# Surrogate-model predictions for known or invented materials (not calculations)

## orthorhombic magnesium molybdenum nitride Mg₃MoN₄ (Pmn2₁)
ML-DFT (r2SCAN) results
highest longitudinal piezoelectric charge constant d: 13.8 pC/N

## BeCdS2 (I-42d)
ML-r2SCAN+rVV10 and r2SCAN results
highest longitudinal piezoelectric charge constant d: 1.9 pC/N

## hexagonal aluminum telluride AlTe (P6̄m2)
ML-r2SCAN+rVV10 and r2SCAN results
highest longitudinal piezoelectric charge constant d: 1.5 pC/N

## tetragonal zinc tin sulfide ZnSnS₂ (I4̄2d)
ML-DFT (r2SCAN) results
highest longitudinal piezoelectric charge constant d: 14.4 pC/N

## tetragonal SnGeSi₂ (I4̄2d)
ML-DFT (r2SCAN) results
highest longitudinal piezoelectric charge constant d: 0.1 pC/N

## BaSbAsO6 (P312)
ML-DFT (r2SCAN) results
highest longitudinal piezoelectric charge constant d: 2.3 pC/N

## AuScTe2 (R3m)
ML-r2SCAN+rVV10 and r2SCAN results
highest longitudinal piezoelectric charge constant d: 16.6 pC/N

## tetragonal magnesium manganese titanium oxide MgMnTi₂O₆ (P4₂mc)
ML-r2SCAN+U and HSE06 results
highest longitudinal piezoelectric charge constant d: 9.7 pC/N